Machine-learning estimates, not calculations

| Compound | Symmetry | Case | Functional | Pair binding energy (energy cost of separating the pair) for neutral defects [eV] |
|---|---|---|---|---|
| monoclinic hafnium dioxide | P2₁/c | Fe-In pair (Fe_{Hf}–In_{Hf}) | ML-HSE06 | 0.58 |